Throughout this document, values are a machine-learned model's estimates of what the named functional would produce, not calculations or measurements. Some random noise has been added.

Note on Bi occupying one N site in the first coordination shell of Pd substituting for B in cubic BN (remark: all defects neutral): pairwise binding energy with surrogate HSE06 is 2.07 eV.
For the pair binding energy (energy of the isolated neutral defects minus that of the neutral pair) for one Ti atom in an interstitial position and substitutional Cr on the Hf site on neighbouring sites in polar orthorhombic HfO2, the surrogate HSE06 value is about 6.4 eV.
The surrogate HSE06 functional places the binding energy (cost of moving the two defects far apart, all species neutral) for Au at an interstitial site with C substituting for Se as its nearest neighbour in bulk 2H-WSe2 at about 1.77 eV.
Entry for InGaAs2 (P-4m2) in which a vacancy on the Ga sublattice has captured Ag at an interstitial site (remark: all defects neutral): surrogate HSE06 pairwise binding energy = about 2.7 eV.
Going by surrogate HSE06, the neutral-pair binding energy (positive when the pair is more stable than its separate neutral parts) for an extra Ag atom between lattice sites captured by a vacancy left by a missing Se atom in bulk 2H-WSe2 should be 2.68 eV.
